Machine-learning estimates, not calculations

{"formula": "BaSnO3(110) [Pm-3m] with a Hf(0001) [P6_3/mmc] overlayer", "xc": "ML-estimated r²SCAN+rVV10", "remark": "this method failed a lab check: work of separation", "separation work [J/m2]": 4.02}
{"formula": "Pm-3m LaSn3(100) on F-43m YNiBi(100)", "xc": "ML-estimated r²SCAN+rVV10", "remark": "this method failed a lab check: work of separation", "separation work [J/m2]": 2.12}
{"formula": "PdSe(100) [P4_2/mbc] with a PtAl(111) [P2_13] overlayer", "xc": "ML-estimated r²SCAN+rVV10", "remark": "this method failed a lab check: work of separation", "separation work [J/m2]": 2.31}
{"formula": "Th2N2Te(102) [I4/mmm] with a Ge(100) [Fd-3m] overlayer", "xc": "ML-estimated r²SCAN+rVV10", "separation work [J/m2]": 1.45}
{"formula": "Co2MnSi(111) [Fm-3m] with an YRh2(111) [Fd-3m] overlayer", "xc": "ML-estimated r²SCAN+rVV10", "separation work [J/m2]": 3.7}
{"formula": "MgS(100) [Fm-3m] with a BaTiO3(100) [P4mm] overlayer", "xc": "ML-estimated r²SCAN+rVV10", "separation work [J/m2]": 0.86}
{"formula": "CaGe2O5(10-1) [P-1] with a HoHg(110) [Pm-3m] overlayer", "xc": "ML-estimated r²SCAN+rVV10", "remark": "this method failed a lab check: work of separation", "separation work [J/m2]": 2.79}
{"formula": "Rh(001) on NiSi(111) (MnP structure)", "xc": "ML-estimated r²SCAN+rVV10", "remark": "this method has passed no lab check, and failed one on pairs that react", "ideal work of separation (W_sep) [J/m2]": 4.57}